# Predictions of a model fitted to DFT for materials that may not exist

We ran ML-DFT (r2SCAN) on a neutral Ge vacancy in CaNi2GeSb [I4mm] (Ge-rich) and found that its formation enthalpy is 2.0 eV.
We ran ML-r²SCAN+rVV10 on the copper palladium telluride Cu₂PdTe₆ [P-31m] and found that its predicted band gap is 0.0 eV.